Surrogate-model predictions for real and hypothetical materials (not first-principles results)

When Cs₆Na₃Cl₂ (P4/mbm) is calculated with ML-r²SCAN+rVV10, the bulk modulus B_0 is 8 GPa.
We ran ML-DFT (r2SCAN) on Hf₈Zn₅Pb₂ (Pm) and found that its estimated band-gap energy is 0.0 eV.
We ran ML-DFT (r2SCAN) on Rb₂CuCl₄·2H₂O (P4₂/mnm) and found that its m_h is 4 m_0.
We ran ML-r²SCAN+rVV10 on a-Ti₀.₄₃Ta₀.₄Ge₀.₁₇O₂.₂ (remark: a learned potential made the glass) and found that its density is 5.6 g/cm3.
We ran ML-DFT (r2SCAN) on Ti₃AlSn₄C (Amm2) and found that its ρ(300 K) is 39 μΩ·cm.
When Ce4Si3S12 (R3c) is calculated with ML-DFT (r2SCAN), the average linear thermal expansivity at T = 300 K is 11 ×10⁻⁶ K⁻¹.
When amorphous C71H17Si12 at 2.645 g/cm³ is calculated with ML-r²SCAN+rVV10 (remark: a learned potential made the glass), the formation energy per atom is 0.4 eV atom⁻¹.
We ran ML-hybrid DFT (HSE06) on RbBaGaSe₃ (Pnma) and found that its enthalpy of formation is -1.5 eV atom⁻¹.
We ran ML-r²SCAN+rVV10 with HSE06 band edges on an YSb(100) contact on cubic LaAlO₃(100), lattice match 2 (remark: this method failed a lab check) and found that its n-type Schottky barrier height is 0.9 eV.
We ran ML-r²SCAN with HSE06 band edges on N on Al's site in Ga3AlN4 (Pm) (remark: further charges may be stable) and found that its (0/−) thermodynamic transition level above the valence band edge is 2.3 eV.
When Sr on Cs's site in CsNdO2 (P63/mmc) is calculated with ML-DD-RSH-CAM (remark: further charges may be stable; 4f levels left out), the (0/−) thermodynamic transition level above the valence band edge is 5.4 eV.
When NaThInH₈N₃F₇ (Fm3̄m) is calculated with ML-r²SCAN, without spin-orbit coupling, over all directions, the m_e* is 0.7 m_0.
When SrHg2In2 (I4/mmm) is calculated with ML-r²SCAN+rVV10, the ħω_p is 5.9 eV.
When CaSe(100) on a V₃Si(111) substrate is calculated with ML-r²SCAN+rVV10 (remark: this method failed a lab check), the work of interfacial separation is 1.5 J/m2.
We ran ML-r²SCAN+rVV10 on Ge₂F₁₂BI₃N₂ (P2₁/m) and found that its m_e* is 4 m_0.
We ran ML-r²SCAN with hybrid band edges on a-Tb₀.₉Hf₀.₁O₀.₉₄N₀.₄/4H-SiC (remark: a learned potential made the glass; this method failed a lab check; 4f levels left out) and found that its ΔE_c (Tb₀.₉Hf₀.₁O₀.₉₄N₀.₄ relative to 4H-SiC) is -0.3 eV.